Estimates for ideal, clean interfaces

{"formula": "NiAl (110)/berlinite-structured GaPO4 (01−12)", "xc": "ML-estimated r2SCAN+rVV10", "remark": "this method failed a lab check: a work of adhesion's change between two substrates", "work of interfacial separation per unit area [J m-2]": 1}
{"formula": "hexagonal NbSi2 (0001)/α-Mg3Sb2 (10-11) stack", "xc": "ML-estimated r2SCAN+rVV10", "remark": "this method failed a lab check: work of separation", "interface separation energy [J m-2]": 1.6}
{"formula": "δ-NbN (100)/MAX-phase Ti2AlN (10-10) stack", "xc": "ML-estimated r2SCAN+rVV10", "interface separation energy [J m-2]": 1.5}
{"formula": "tetragonal BaTe3 (001)/rock-salt LiF (100) stack", "xc": "ML-estimated r2SCAN+rVV10", "interface separation energy [J m-2]": 0.2}
{"formula": "cubic Ta3Al2C (100)/hexagonal TiB2 (10-12) stack", "xc": "ML-estimated r2SCAN+rVV10", "interface separation energy [J m-2]": 4.3}
{"formula": "fcc Ni (110)/rhombohedral BaTiF6 (10-10) stack", "xc": "ML-estimated r2SCAN+rVV10", "remark": "this method failed a lab check: work of separation", "interface separation energy [J m-2]": 0.6}
{"formula": "fluorite-type NiSi2 (110)/monoclinic NbAs2 (001) stack", "xc": "ML-estimated r2SCAN+rVV10", "interface separation energy [J m-2]": 2.7}
{"formula": "hexagonal TaSi2 (10-10)/tetragonal SnO2 (110) stack", "xc": "ML-estimated r2SCAN+rVV10", "remark": "this method failed a lab check: work of separation", "interface separation energy [J m-2]": 2.5}
{"formula": "tetragonal V3B2 (201)/cubic InP (110) stack", "xc": "ML-estimated r2SCAN+rVV10", "remark": "this method failed a lab check: work of separation", "interface separation energy [J m-2]": 2.6}
{"formula": "Pnma MoO3(100) on R-3m KTbS2(10-14)", "xc": "ML-estimated r2SCAN+rVV10", "interface separation energy [J m-2]": 0.4}
{"formula": "Fm-3m Ag(110) on Fm-3m YH2(110)", "xc": "ML-estimated r2SCAN+rVV10", "interface separation energy [J m-2]": 1.6}
{"formula": "R-3m Sb(0001) on Im-3m W(100)", "xc": "ML-estimated r2SCAN+rVV10", "interface separation energy [J m-2]": 2.8}
{"formula": "cubic RuAl (100)/cubic Fe (110) stack", "xc": "ML-estimated r2SCAN+rVV10", "interface separation energy [J m-2]": 4.9}
{"formula": "CsCl-type TmTl (110)/SiC (110) [F-43m] stack", "xc": "ML-estimated r2SCAN+rVV10", "remark": "this method failed a lab check: work of separation", "interface separation energy [J m-2]": 2.7}
{"formula": "monoclinic MoO2 (010)/fcc Pt (111) stack", "xc": "ML-estimated r2SCAN+rVV10", "interface separation energy [J m-2]": 1.9}
{"formula": "orthorhombic Ag3Sn (001)/D022 NbGa3 (001) stack", "xc": "ML-estimated r2SCAN+rVV10", "interface separation energy [J m-2]": 2}